Q: What does ML-r2SCAN give for SiO2/HfO2 (amorphous, oxide dipole layer with P/Ba = 75/25) (remark: a learned potential made the glass; this method failed a lab check; the HfO2 is largely crystalline)?
A: The threshold-voltage change (ΔVTH) is -0.749 V.